Estimated by a model fitted to DFT

{"formula": "3C-carborundum", "sg": "F-43m", "case": "As–Na complex (As_Si–Na_i)", "xc": "estimated HSE06 hybrid DFT", "association energy (As_Si⁺ + Na_i⁺ ⇌ (As_Si-Na_i)²⁺, positive = bound) [eV]": -0.48}